Estimates for ideal, clean interfaces

Within estimated r2SCAN+rVV10, Im-3m Nb(110) on P4mm PbTiO3(100) (remark: this method failed a lab check: work of separation) is found to have a work of separation of 2.51 J/m².

Within estimated r2SCAN+rVV10, Pnma IrSi(101) on Fm-3m Ar(111) (remark: this method failed a lab check: work of separation) is found to have a work of separation of 0.21 J/m².